Ge₂La₆Se₃Sn in C2/m was studied in ML-HSE06, where its estimated band gap equals 0.00 eV.

Within ML-r2SCAN+rVV10, Ba3AlN3 in P63/m is found to have a shear modulus of 19.2 GPa.